| Formula | Space group | Theory | Plasma frequency [eV] |
|---|---|---|---|
| Fe2NiAl | F-43m | ML-r2SCAN | 6.2 |